Estimates from a network trained on simulations for materials that may not exist

Crystal; Symmetry; Functional; Result
Al5PdZn4; P4/mmm; ML-r²SCAN; imaginary part of the interband dielectric function at 3 eV 13.0
Y2Zn5Au; Cmcm, No. 63; ML-r²SCAN; A^U 0.56